# Neural-network predictions for possibly hypothetical materials (not first-principles results)

ML-HSE06 hybrid DFT run on TlTm₃V₄O₁₆(104) surface [#115], from the bulk band edges (remark: 4f levels left out) finished: ionization potential = 8.5 eV
ML-r2SCAN meta-GGA run on calcium sulfide [#225], neutral S vacancy, in the sulfur-rich limit finished: defect formation energy = 5.4 eV
ML-HSE06 hybrid DFT run on InNa2Bi [Fm-3m] finished: predicted band gap = 0.1 eV
ML-r2SCAN meta-GGA run on Mg₃Cu [#221] finished: bulk modulus = 52 GPa
ML-r²SCAN+rVV10 with HSE06 band edges run on Fm3̄m Au(111)/Fm3̄m ScN(100) interface (remark: this method failed a lab check) finished: electron barrier = 0.2 eV
ML-r2SCAN meta-GGA run on In in Al at 400 K finished: free energy of segregation to grain boundaries = -0.5 eV
ML-r2SCAN meta-GGA run on NaSm₃Ti₂Nb₂O₁₄ [#82] finished: shear modulus = 71 GPa
ML-r2SCAN meta-GGA run on Ni6AgGeTe2 [I4mm] finished: energy of formation = -0.1 eV per atom